TbNiS2 (No. 129) by ML-DFT (r2SCAN) -> figure of merit ρλ along the optimal transport axis 21.9 ×10⁻¹⁶ Ω m²